These calculated values have been blurred a little, so none is exact

approximate HSE06 run on 4H-SiC (P63mc), complex of arsenic in place of one silicon atom and sulfur substituting for carbon finished: fixed-charge binding energy (q = +2) = 0.11 eV
approximate HSE06 run on α-quartz SiO2 (P3221), Cu atom at an interstitial site beside S at an O site finished: charge-neutral pair binding energy = 0.45 eV
approximate HSE06 run on monoclinic HfO2 (P21/c), W at a Hf site next to an O vacancy finished: pair binding energy at total charge 0 = 1.04 eV
approximate HSE06 run on monoclinic ZrO2, complex of a Ga atom occupying a Zr site and Ga on the Zr site finished: binding energy (positive if they attract) (between neutral defects) = 1.7 eV
approximate HSE06 run on wurtzite GaN, Si_Ga-V_N pair (remark: Si_Ga–v_N(+4) may not be converged) finished: binding energy (positive if they attract) (Fermi level at the valence band's top) = -1.92 eV